Calculated results with some random noise added

At the approximate HSE06 level, Y on Hf's site next to a vacancy of O in HfSiO4 (space group I41/amd) shows a binding energy (Y_{Hf}′ + V_{O}′′ ⇌ (Y_{Hf}–V_{O})′′′, > 0 is attractive) of -0.57 eV. According to approximate HSE06, the F-Ta pair (F_{O}–Ta_{Hf}) in monoclinic HZO (HfZrO4) (space group Pc, #7) (ordered alloy phase) (remark: some electrons of Ta_Hf(-3) may be the host's own) has a binding energy (F_{O}^{•} + Ta_{Hf}′′′ ⇌ (F_{O}–Ta_{Hf})′′, > 0 is attractive) of 0.29 eV. According to approximate HSE06, the Mg-H pair (Mg_{C}–H_{i}) in diamond (carbon) has a binding energy (neutral pair from neutral constituents, > 0 is attractive) of 3.4 eV. According to approximate HSE06, the P-vacancy pair (P_{Si}–V_{Si}) in 4H-silicon carbide (remark: P_Si–v_Si(+1) can rearrange into a lower defect; P_Si–v_Si can rearrange into a lower defect) has a transition level ε(+1/0) measured from the VBM of 0.68 eV. According to approximate HSE06, the Cl-vacancy pair (Cl_{Se}–V_{W}) in 2H-tungsten diselenide has a binding energy (Cl_{Se}^{×} + V_{W}′′ ⇌ (Cl_{Se}–V_{W})′′, > 0 is attractive) of 2.33 eV. According to approximate r2SCAN, V_{B}-mediated Si_{B} diffusion in cubic boron nitride (BN) (space group F-43m, #216) (zinc-blende, q=-2) has a barrier to long-range migration in three dimensions of 3.78 eV. At the approximate HSE06 level, the Ga-Sc pair (Ga_{Al}–Sc_{Al}) in aluminum nitride (AlN) shows a binding energy (neutral pair from neutral constituents, > 0 is attractive) of 0.17 eV. At the approximate r2SCAN level, diffusion of interstitial Mo in indium(III) phosphide (InP) (q=+1, unpaired electrons: 5) (remark: The test that the top is a first-order saddle didn't settle) shows a barrier to long-range migration in three dimensions of 1.13 eV. According to approximate HSE06, Mg on Ti's site next to Na on Sr's site in tetragonal SrTiO3 (space group I4/mcm) (remark: sensitive to the host's soft mode; the perfect host can distort, which the reference lacks; the host may rearrange around Mg_Ti–Na_Sr(-1)) has a transition level ε(-1/-3) measured from the VBM of 0.41 eV. At the approximate r2SCAN level, Ge migration by the interstitial mechanism in ZrO2 (space group P21/c) (monoclinic, charge 0) shows an E_mig within the (1 0 0) plane of 2.63 eV. At the approximate HSE06 level, the La-Li pair (La_{Hf}–Li_{i}) in m-hafnia shows a transition level ε(+2/+1) measured from the VBM of 0.7 eV. At the approximate HSE06 level, the Ge-vacancy pair (Ge_{Y}–V_{Y}) in bixbyite yttria (remark: the host may rearrange around Ge_Y–v_Y(+1)) shows a transition level ε(+1/-2) measured from the VBM of 1.84 eV. According to approximate HSE06, N on O's site next to Zr on Ga's site in β-Ga2O3 (space group C2/m) has a binding energy (N_{O}^{•} + Zr_{Ga}^{•} ⇌ (N_{O}–Zr_{Ga})^{••}, > 0 is attractive) of -0.52 eV. According to approximate HSE06, the C-Hf pair (C_{Si}–Hf_{Si}) in low quartz (silicon dioxide) (remark: C_Si–Hf_Si(-2) can rearrange into a lower defect; C_Si–Hf_Si(-2) has rearranged away from the named sites; the host may rearrange around C_Si–Hf_Si(-2); C_Si–Hf_Si can rearrange into a lower defect) has a transition level ε(0/-2) measured from the VBM of 6.48 eV. According to approximate HSE06, diffusion of interstitial Ar in tetragonal germania (GeO2) (space group P4_2/mnm, #136) (rutile, q=0) has a migration barrier height along [0 0 1] of 0.43 eV. According to approximate HSE06, the Al-N pair (Al_{Ga}–N_{i}) in gallium(III) nitride (GaN) has a binding energy (Al_{Ga}^{×} + N_{i}^{×} ⇌ (Al_{Ga}–N_{i})^{×}, > 0 is attractive) of 0.26 eV. According to approximate HSE06, diffusion of interstitial Ga in zinc(II) oxide (ZnO) (q=+3) (remark: In r2SCAN a form with the displaced host atom further from the guest, or the host further rearranged, lies up to 0.3 eV below the lowest compact form) has an E_mig within the (0 0 1) plane of 1.61 eV. At the approximate HSE06 level, the Si-vacancy pair (Si_{As}–V_{Ga}) in gallium(III) arsenide (GaAs) (remark: Si_As–v_Ga can rearrange into a lower defect) shows a transition level ε(-2/-3) measured from the VBM of 0.93 eV. According to approximate r2SCAN, diffusion of interstitial As in orthorhombic yttrium trifluoride (YF3) (space group Pnma, #62) (orthorhombic, q=-1) has a barrier to long-range migration in three dimensions of 1.23 eV. According to approximate r2SCAN, diffusion of interstitial Ag in monoclinic aluminum oxide (Al2O3) (space group C2/m, #12) (θ-phase, q=+1) (remark: The lowest form's or the saddle's largest moves, in the smaller cell and then in HSE06, add up to over 0.8 Å, so HSE06's value is less sure) has a migration barrier height along [0 1 0] of 0.66 eV. According to approximate HSE06, diffusion of interstitial Be in monoclinic IGZO (InGaZnO4) (space group P2/m, #10) (ordered crystalline, q=+2) has a migration barrier height along [0 1 0] of 0.71 eV.